Machine-learning estimates, not calculations

We ran surrogate HSE06 on the nearest-neighbour configuration of one O atom in place of a host Hf atom and W substituting for Hf in monoclinic HfO2 (P21/c) and found that its energy lowering upon pairing, O_Hf(-3) + W_Hf(0) → O_Hf–W_Hf(-3) is 1.06 eV.
When the nearest-neighbour pair of Sn substituting for Si and the S-on-C substitution in 4H-SiC is calculated with ML-estimated HSE06, the binding energy (attraction positive) for S_C(+1) + Sn_Si(0) → S_C–Sn_Si(+1) is -0.05 eV.
When one Co atom in an interstitial position in the first coordination shell of one Ni atom in an interstitial position in diamond cubic Si is calculated with ML-estimated HSE06 (remark: shallow levels aren't counted), the +1/0 charge-state transition energy above the VBM is 1.02 eV.
We ran ML-predicted HSE06 on the In_Ge substitutional defect in the first coordination shell of one Zn atom in place of a host Ge atom in diamond-cubic Ge and found that its binding energy associated with In_Ge(-1) + Zn_Ge(-2) + 2 h⁺ → In_Ge–Zn_Ge(-1) is 0.06 eV.
We ran estimated HSE06 on a S_C substitution paired with a Mn atom at an interstitial site in cubic diamond (C) (remark: shallow levels aren't counted) and found that its transition level above valence band (+3/+2) is 0.64 eV.
When one Sr atom in place of a host Zr atom adjacent to one In atom in place of a host Zr atom in baddeleyite (ZrO2) is calculated with estimated HSE06 (remark: shallow levels aren't counted), the transition level above valence band (-1/-3) is 1.75 eV.
We ran surrogate HSE06 on a complex of a Ta_Zn substitution and a Zn_Ga substitution in InGaZnO4 (P2/m) (an ordered alloy) and found that its binding energy (Fermi level at mid-gap) is 1.12 eV.
When S on O's site next to interstitial H in bixbyite In2O3 is calculated with ML-predicted HSE06, the charge-conserving binding energy for S_O(0) + H_i(+1) → S_O–H_i(+1) is 0.15 eV.